Estimated by a model fitted to DFT

Q: What does ML-predicted r2SCAN+rVV10 give for CaHCl(001) [P4/nmm] covered by Sn(100) [I4_1/amd] (remark: this method failed a lab check: work of separation)?
A: The W_sep is 0.23 J m⁻².

Task: estimate the ML-predicted r2SCAN+rVV10 result for BaB2Se6(001) [Cmce] covered by Si(110) [Fd-3m].
Answer: W_sep 0.96 J m⁻²

Q: What does ML-predicted r2SCAN+rVV10 give for BaMgF4(010) [Cmc2_1] covered by MgWO4(110) [P2/c]?
A: The W_sep is 0.7 J m⁻².

Task: estimate the ML-predicted r2SCAN+rVV10 result for the interface between Rh(111) and C-terminated Ti3AlC(001) (remark: this method has passed no lab check, and failed one on pairs that react).
Answer: W_sep 4.66 J m⁻²

Task: estimate the ML-predicted r2SCAN+rVV10 result for Pm-3m Ni3Si(110) on F-43m GaAs(110) (remark: this method failed a lab check: work of separation).
Answer: W_sep 2.71 J m⁻²

Q: What does ML-predicted r2SCAN+rVV10 give for BN(0001) [P6_3/mmc] covered by CoSi2(110) [Fm-3m] (remark: this method failed a lab check: work of separation)?
A: The W_sep is 0.37 J m⁻².

Task: estimate the ML-predicted r2SCAN+rVV10 result for Lu(0001) [P6_3/mmc] covered by Mo3Ga(111) [Pm-3n].
Answer: W_sep 4 J m⁻²

Q: What does ML-predicted r2SCAN+rVV10 give for MoO2(100) [P4_2/mnm] covered by V2C(110) [Pbcn]?
A: The W_sep is 3.96 J m⁻².

Q: What does ML-predicted r2SCAN+rVV10 give for Fm-3m Ca(111) on Im-3m K(111)?
A: The W_sep is 0.49 J m⁻².

Q: What does ML-predicted r2SCAN+rVV10 give for WTe2(001) [Pmn2_1] covered by W2C(101) [Pbcn]?
A: The W_sep is 1.74 J m⁻².

Task: estimate the ML-predicted r2SCAN+rVV10 result for Zr3Te(100) [I-4] covered by HoTl(100) [Pm-3m].
Answer: W_sep 2.64 J m⁻²

Task: estimate the ML-predicted r2SCAN+rVV10 result for R-3m AgScO2(01-12) on Pn-3m SiC2N4(100).
Answer: W_sep 0.9 J m⁻²

Task: estimate the ML-predicted r2SCAN+rVV10 result for RbSmO2(10-11) [R-3m] covered by Mg(0001) [P6_3/mmc] (remark: this method failed a lab check: work of separation).
Answer: W_sep 0.28 J m⁻²

Q: What does ML-predicted r2SCAN+rVV10 give for HfO2(101) [P4_2/nmc] covered by CoPt(001) [P4/mmm] (remark: this method failed a lab check: work of separation)?
A: The W_sep is 1.73 J m⁻².

Task: estimate the ML-predicted r2SCAN+rVV10 result for GdScO3(100) [Pnma] covered by NiAl(110) [Pm-3m] (remark: this method failed a lab check: work of separation).
Answer: W_sep 1.52 J m⁻²

Q: What does ML-predicted r2SCAN+rVV10 give for P(010) [Cmce] covered by TiTc(100) [Pm-3m] (remark: this method failed a lab check: work of separation)?
A: The W_sep is 4.86 J m⁻².

Q: What does ML-predicted r2SCAN+rVV10 give for Bi2Al4O9(100) [Pbam] covered by Y2BiO2(001) [I4/mmm] (remark: this method failed a lab check: work of separation)?
A: The W_sep is 1.73 J m⁻².

Q: What does ML-predicted r2SCAN+rVV10 give for Ga(010) on Ni2Si(100) (Co2Si structure) (remark: this method has passed no lab check, and failed one on pairs that react)?
A: The W_sep is 2.71 J m⁻².

Q: What does ML-predicted r2SCAN+rVV10 give for C2/c BiVO4(010) on I4/mcm Ba3SiO5(001)?
A: The W_sep is 1.3 J m⁻².

Q: What does ML-predicted r2SCAN+rVV10 give for CaF2(110) [Fm-3m] covered by Sr2Ru3O10(10-1) [C2/m] (remark: this method failed a lab check: work of separation)?
A: The W_sep is 1 J m⁻².

Task: estimate the ML-predicted r2SCAN+rVV10 result for Cu2ZnSiTe4(110) [I-42m] covered by YSi(010) [Cmcm] (remark: this method failed a lab check: work of separation).
Answer: W_sep 1.65 J m⁻²

Task: estimate the ML-predicted r2SCAN+rVV10 result for La(100) [Fm-3m] covered by Ti5Si3(10-10) [P6_3/mcm].
Answer: W_sep 2.7 J m⁻²

Task: estimate the ML-predicted r2SCAN+rVV10 result for BaHCl(001) [P4/nmm] covered by GaSb(100) [F-43m].
Answer: W_sep 0.43 J m⁻²

Task: estimate the ML-predicted r2SCAN+rVV10 result for W2B(101) [I4/mcm] covered by Au(100) [Fm-3m].
Answer: W_sep 3.57 J m⁻²